Estimates for ideal, clean interfaces

## F-43m BAs(111)A on P63/mmc MoTe2(0001)
surrogate r2SCAN+rVV10 results
work of separation per unit area: 0.4 J/m^2

## Au(111) on MgSiN2(100) (β-NaFeO2 structure)
surrogate r2SCAN+rVV10 results
remark: this method failed its lab check
interface separation energy: 1.4 J/m^2

## R-3m CaCN2(01-12) on F-43m BeSe(110)
surrogate r2SCAN+rVV10 results
work of separation per unit area: 1.4 J/m^2

## orthorhombic ZrPtGe(101) with a TaN(11-20) [P-6m2] overlayer
surrogate r2SCAN+rVV10 results
work of separation per unit area: 3.1 J/m^2

## Ru(0001)/IrO2(100) (rutile structure) interface
surrogate r2SCAN+rVV10 results
remark: this method has passed no lab check, and failed one on pairs that react
interface separation energy: 3.4 J/m^2

## tetragonal Y2BiO2(103) with a cubic Pb(100) overlayer
surrogate r2SCAN+rVV10 results
work of separation per unit area: 0.7 J/m^2

## cubic BaO(100) with a monoclinic TaON(111) overlayer
surrogate r2SCAN+rVV10 results
work of separation per unit area: 0.7 J/m^2

## Fd-3m Mg2GeO4(111) on P63/m Ba4Ta2O9(0001)
surrogate r2SCAN+rVV10 results
work of separation per unit area: 1.6 J/m^2

## trigonal CaMg2Sb2(0001) with a trigonal CaI2(0001) overlayer
surrogate r2SCAN+rVV10 results
work of separation per unit area: 0.2 J/m^2

## orthorhombic YGe(111) with a monoclinic MoTe2(001) overlayer
surrogate r2SCAN+rVV10 results
work of separation per unit area: 0.7 J/m^2

## trigonal CaMg2As2(10-11) with a tetragonal BaNb4O6(001) overlayer
surrogate r2SCAN+rVV10 results
remark: this method failed a lab check: work of separation
work of separation per unit area: 1.3 J/m^2

## Pt(111)/ZrO2(100) (polar orthorhombic hafnia structure) interface
surrogate r2SCAN+rVV10 results
remark: this method failed a lab check: a work of adhesion's change between two substrates
interface separation energy: 1.4 J/m^2